Estimates from a network trained on simulations for materials that may not exist (not first-principles results).

Compound; Space group; Theory; Modulus of elasticity in shear [GPa]
monoclinic NaZn5Ga2Se2S6; Pc; ML-r²SCAN; 24.5
triclinic Ca2La3Pr3Te8; P1; ML-r2SCAN+rVV10; 27.8
rhombohedral K3LaGe2O7; R3; ML-r2SCAN+U; 22.8
orthorhombic SrLa3Pt; C222; ML-r²SCAN; 12.0
orthorhombic ordered ZrGe0.5Si1.5; C2221; ML-r²SCAN; 100
monoclinic RbCeHgO3; Cm; ML-r²SCAN; 17.8
orthorhombic LiMgSbO4; Imma; ML-r²SCAN; 65
Ca3Al2Ge3O12; Ia-3d; ML-r²SCAN; 91
cubic CoAs2; Pa-3; ML-r²SCAN; 87
Ca3Sc4Al2S12; C2; ML-r²SCAN; 31.3
cubic CsBaBiO2; I-43m; ML-r2SCAN+U; 11.3
monoclinic MnF4; P21/c; ML-r2SCAN+U+rVV10; 19.6
Hf4ZnGaHO11; R3m; ML-r²SCAN; 63
orthorhombic Sc5Si6; Cmcm; ML-r²SCAN; 72
tetragonal Hf12Fe8Ge5As5O10; P4/mmm; ML-r²SCAN; 77
rhombohedral CuFe3O6; R-3; ML-r²SCAN; 83